Estimates, from a fitted model

# ML-estimated Debye temperature [K]; ML-estimated energy of formation [eV/atom]
CeSn4 202 -0.48
SmWSe4Cl (Pc) 177 -1.11
ErAsFeO₀.₉₇F₀.₀₃ 300 -1.94
Y0.85La0.15 213 -0.06
CaSiAg₂Se₄ (Ama2) 179 -0.81
SnSb₄Se₇ 194 -0.30
S15Os15Ir2 310 -0.31
Ti₁₃Ho 359 -0.03
Cu₃Te₄As 214 -0.09
LuN₂Rh (Pnma) 433 -0.97
Cu₄YB 357 -0.23
Bi₂SrO₄ 201 -1.82
Co₆Ag₆C 289 0.26
CoVP (Pnma) 601 -0.79
RhB₂N 574 -0.40
PdVNbTaZr 261 -0.27
Mn2.01Nb0.99 424 -0.15
Ag₄Al₈Er 362 -0.20
S0.75Te0.25 (Fm-3m) 176 0.00
Co0.95Ni0.05 455 0.01
Ir₂La₂O₇ 391 -2.30
Ga₂CrSb₂P₂ 289 -0.28
AlRePb2O6 357 -1.90
Re₂Ti 328 -0.32